Properties predicted by machine learning for possibly hypothetical materials (not first-principles results).

Calculations on Al at an interstitial site in carborundum [P63mc, No. 186] with an ML model of the study of a defect (r2SCAN, against HSE06's band edges) (remark: further charges may be stable) yield a defect's formation energy in mid-gap, under the growth that favours it of 6.9 eV. With ML-r2SCAN+rVV10 with HSE06 band edges, we obtain for Sb-site As in CdSb2Te4 [R3m, No. 160] (at the chemical potential limit most favorable to the defect) (remark: further charges may be stable) a formation energy with Fermi level in mid gap of 0.2 eV. Calculations on La-site Sr in La3AgSiS7 [P63, No. 173] (at the chemical potential limit most favorable to the defect) with ML-r2SCAN with HSE06 band edges (remark: further charges may be stable) yield a formation energy with Fermi level in mid gap of -0.1 eV. With ML-r2SCAN with HSE06 band edges, we obtain for the Ba self-interstitial in BaSr2CdSn2O6 [Cm, No. 8] (at the chemical potential limit most favorable to the defect) (remark: further charges may be stable) a formation energy with Fermi level in mid gap of 4.4 eV. Calculations on Cu-site vanadium in La3CuSiSe7 [P63, No. 173] (at the chemical potential limit most favorable to the defect) with ML-r2SCAN+rVV10 with HSE06 band edges (remark: further charges may be stable) yield a formation energy with Fermi level in mid gap of 0.7 eV. With ML-r2SCAN with HSE06 band edges, we obtain for a Mg-on-Li antisite defect in KLiMgTe2 [P3m1, No. 156] (at the chemical potential limit most favorable to the defect) (remark: further charges may be stable) a formation energy with Fermi level in mid gap of -0.2 eV. With ML-r2SCAN+rVV10 with HSE06 band edges, we obtain for Zn on In's site in InAl2As3 [Cc] (in the growth that favours it most) (remark: further charges may be stable) a formation energy with Fermi level in mid gap of -0.1 eV. Calculations on a Se-on-In antisite defect in InAlSe3 [Cc, No. 9] (at the chemical potential limit most favorable to the defect) with ML-r2SCAN+rVV10 with HSE06 band edges (remark: further charges may be stable) yield a formation energy with Fermi level in mid gap of 1.1 eV. Calculations on H at an interstitial site in ZnCdS2 [Pna21, No. 33] (at the chemical potential limit most favorable to the defect) with ML-r2SCAN+rVV10 with HSE06 band edges (remark: further charges may be stable) yield a formation energy with Fermi level in mid gap of 1.6 eV. Calculations on a Se-on-Cd antisite defect in Cd2SSe [I-43m, No. 217] (at the chemical potential limit most favorable to the defect) with ML-r2SCAN+rVV10 with HSE06 band edges (remark: further charges may be stable) yield a formation energy with Fermi level in mid gap of 1.7 eV. With an ML model of the study of a defect (r2SCAN, against HSE06's band edges), we obtain for interstitial F in Li2SeO4·H2O [P21] (remark: further charges may be stable) a defect's formation energy in mid-gap, under the growth that favours it of 1.7 eV. With ML-r2SCAN with HSE06 band edges, we obtain for interstitial Ge in RbPaGeO5 [C2/c] (in the growth that favours it most) (remark: further charges may be stable) a formation energy with Fermi level in mid gap of 2.1 eV.